Estimates, from a fitted model

For each compound: ML-estimated band gap energy [eV]; ML-estimated thermal conductivity λ [W/m·K]; ML-estimated formation enthalpy [eV/atom]; ML-estimated melting temperature [K]; ML-estimated compression modulus [gigapascals]
CsCu2SeS6 = 1.93 0.88 -0.39 743 24.1
BaSbSe = 0.97 0.96 -1.44 1402 34.9
MgGa2Se3.3S0.7 = 2.94 1.85 -1.03 1256 42.4
hexagonal Na0.21Zn0.79O (P6_3mc) = 3.29 13.4 -1.80 1836 112
CeIn0.9Sn0.1O3 = 3.22 2.73 -2.89 2100 158
Sr3P2 = 1.38 1.77 -1.20 1766 41.6
SrPdSe2 = 0.82 1.54 -1.23 1315 43.9
Na2LiAsS3 = 2.83 1.04 -1.02 793 24.9